Surrogate-model predictions

With ML-predicted r²SCAN+rVV10, we obtain for anti-ThCr2Si2-type La2BiO2 (101)/rhombohedral sodium lutetium sulfide (10-14) (remark: this method failed a lab check: work of separation) an ideal work of separation (W_sep) of 0.92 J/m^2.